{"formula": "Fe3Pd", "sg": "Immm", "case": "V_Fe^× defect, Fe-rich chemical potentials", "xc": "ML-DFT (r2SCAN)", "E_f [eV]": 1.42}
{"formula": "Nb2V2TcMo3", "sg": "P3m1", "xc": "ML-DFT (r2SCAN)", "Drude plasma energy ħΩ_p [eV]": 6.02}